According to ML-r2SCAN, Sc₂ZnNi₁₅Ir₁₂ [#63] has a largest principal plasma frequency of 3.39 eV.

At the ML-r²SCAN with HSE06's shift level, SiO₂–ZnO–MgO–Al₂O₃ glass (69.7 mol% SiO₂, 14.4 mol% ZnO, 13.3 mol% MgO, 2.6 mol% Al₂O₃) (remark: a learned potential made the glass; this method failed a lab check) shows a refractive index at 633 nm of 1.546.

According to ML-r²SCAN+rVV10, Zr3Sb4 [I-43d] has a universal anisotropy factor A_U of 0.215.

At the ML-r²SCAN+rVV10 with HSE06 band edges level, R-3c AlF3(01-12) on P21/m Zn3Mo2O9(001) shows an electron barrier from Zn₃Mo₂O₉ into AlF₃ of 2.81 eV.